{"compound": "MgNi4Ir", "space_group": "F-43m", "system": "Ir and Mg on each other's sites, charge: 0", "method": "ML-r2SCAN", "formation energy of a pair of neighbouring anti-site defects [eV]": 0.88}